Estimated by a model fitted to DFT

We ran ML-predicted HSE06 on an aluminum atom occupying a silicon site paired with oxygen substituting for silicon in α-quartz SiO2 and found that its binding energy (attraction positive) for Al_Si(-1) + O_Si(-1) → Al_Si–O_Si(-2) is -0.11 eV.